These calculated values have been blurred a little, so none is exact

approximate HSE06 run on HfZrO4 [Pc], complex of La at a site normally held by Hf and Sr substituting for Hf at nearest-neighbour separation, an ordered alloy (remark: the host may rearrange around La_Hf–Sr_Hf(-1)) finished: E(-1/-3) − E_VBM = 1.15 eV